Surrogate-model predictions

- sulvanite-type Cu₃VSe₄(100)/B1 NaH(100) stack: estimated r²SCAN+rVV10 ideal work of separation 0.8 J m-2